# Learned estimates of DFT results for materials that may not exist

Crystal  Symmetry  Functional  DOS(EF) (with SOC) [per eV per atom]
Cd4RhPt3  C2/m  ML-DFT-r2SCAN  0.31